Calculated results with some random noise added

## ordered Hf0.5Zr0.5O2 in Pc, #7, La_Hf-Ti_Hf pair, ordered alloy structure
approximate HSE06 results
binding energy of the complex (La_Hf[−1] + Ti_Hf[−1] → (La_Hf-Ti_Hf)[−2], energy cost of separating the pair): -0.34 eV

## 3C-silicon carbide, V_Si-mediated Al_Si diffusion, singly negative
approximate HSE06 results
remark: The program warned of excitonic_instability at the lowest form or on the highest hop, so an electronic state may not be the lowest; At the highest saddle the closed shell isn't the lowest electronic state; If the spin changes on the way, to 2 unpaired electrons, the barrier in r2SCAN could be as low as 4.79 eV; If the spin changes on the way, to 2 unpaired electrons, the barrier in HSE06 could be as low as 5.42 eV
Em (3D): 6.49 eV

## HfO2 in Pca21, Al on Hf's site next to Ta on Hf's site
approximate HSE06 results
remark: some electrons of Al_Hf–Ta_Hf(-8) may be the host's own; Al_Hf–Ta_Hf(-8) may not be converged; some electrons of Ta_Hf(-5) may be the host's own; Ta_Hf(-5) may not be converged
binding energy of the complex (Al_Hf[−1] + Ta_Hf[−5] + 2 e⁻ → (Al_Hf-Ta_Hf)[−8], energy cost of separating the pair): 0.62 eV

## β-gallium oxide in C2/m, #12, C_O-F_O pair
approximate HSE06 results
E(+1/−1) - E_VBM: 2.93 eV

## Ge (germanium), Si_Ge-V_Ge pair
approximate HSE06 results
binding energy of the complex (neutral defects, energy cost of separating the pair): -0.98 eV

## β-Si3N4 in P63/m, C on Si's site next to Ti on Si's site
approximate HSE06 results
binding energy of the complex (neutral defects, energy cost of separating the pair): 0.77 eV

## alpha-Al2O3 in R-3c, Y on Al's site next to a vacancy of Al
approximate HSE06 results
remark: the host may rearrange around Y_Al–v_Al(+3); Y_Al–v_Al(+2) can rearrange into a lower defect; the host may rearrange around Y_Al–v_Al(+2); Y_Al–v_Al can rearrange into a lower defect
E_CBM - E(+3/+2): 8.28 eV

## m-zirconia, C_O-Si_Zr pair
approximate HSE06 results
E(+2/−2) - E_VBM: 3.57 eV

## LiTaO3 in R3c, S migration by the vacancy mechanism, rhombohedral, on O's site, paired with a vacancy of O, charge +2
approximate r²SCAN results
remark: The lowest form's or the saddle's largest moves, in the smaller cell and then in HSE06, add up to over 0.8 Å, so HSE06's value is less sure
migration barrier in the (0 0 1) plane: 1.94 eV

## zircon-type ZrSiO4, diffusion of interstitial Cu, doubly positive, unpaired electrons: 1
approximate r²SCAN results
migration barrier Em in the [0 0 1] direction: 0.68 eV

## GaN (gallium nitride), S_N-F_i pair
approximate HSE06 results
remark: the host may rearrange around S_N–F_i(+2); F_i can rearrange into a lower defect
binding energy of the complex (S_N[+1] + F_i[+1] → (S_N-F_i)[+2], energy cost of separating the pair): 0.24 eV

## AlN (aluminum nitride), Ca_Al-V_N pair
approximate HSE06 results
remark: at or just beyond a band edge in HSE06
E(−2/−3) - E_VBM: 6.15 eV

## Sc2O3 in Ia-3, F migration by the vacancy mechanism, bixbyite, on O's site, paired with a vacancy of O, charge +3
approximate HSE06 results
remark: The guest and the vacancy have formal charges of one sign, so they may repel, and be kept together only by the definition
Em (3D): 1 eV

## alpha-quartz silica, Zr_Si-K_i pair
approximate HSE06 results
remark: the host may rearrange around Zr_Si–K_i(-1); Zr_Si–K_i(-1) may not be converged; the host may rearrange around K_i(-1)
binding energy of the complex (Zr_Si[0] + K_i[−1] → (Zr_Si-K_i)[−1], energy cost of separating the pair): 0.2 eV

## cubic Y2O3 in Ia-3, Ge on Y's site
approximate HSE06 results
E(+1/−1) - E_VBM: 3.33 eV

## BeO in P63mc, He migration by the interstitial mechanism, wurtzite, charge 0
approximate r²SCAN results
migration barrier Em in the [0 0 1] direction: 2.07 eV